orthorhombic aluminum orthoarsenate (C222_1); ML-DFT-r2SCAN (remark: without LO-TO splitting); highest Γ-point phonon frequency: 1035 cm⁻¹
SD-Li2PO2N; ML-DFT-r2SCAN (remark: without LO-TO splitting); highest Γ-point phonon frequency: 1135 cm⁻¹
orthorhombic Mn2Rb4K2GeO6 (Ibam); ML-r2SCAN+rVV10 (remark: without LO-TO splitting); highest Γ-point phonon frequency: 691 cm⁻¹
orthorhombic GeRu2O6 (Immm); ML-r2SCAN+rVV10 (remark: without LO-TO splitting); highest Γ-point phonon frequency: 762 cm⁻¹